Estimates, from a fitted model

Columns: ML-estimated band gap [eV]; ML-estimated bulk modulus [gigapascals]; ML-estimated enthalpy of formation [eV per atom]; ML-estimated CTE [10⁻⁶/K]
AgS2: 1.6, 59, -0.09, 15.9
IrGe3Sb3: 0.42, 95, -0.27, 9.5
Fm-3m Cs2Pt0.7Pd0.3Br6: 1.6, 12.0, -1.20, 42.8
Sr2SmTaO6: 4.4, 140, -3.45, 8.1
AgAlS0.01Se1.99: 2.6, 58, -0.73, 6.6
AgBi3Se5: 0.38, 48.2, -0.29, 16.7
K2Zr3S0.01O0.99F12: 7.2, 59, -3.84, 16.8
KSnNbS5: 1.6, 25.3, -0.95, 19.3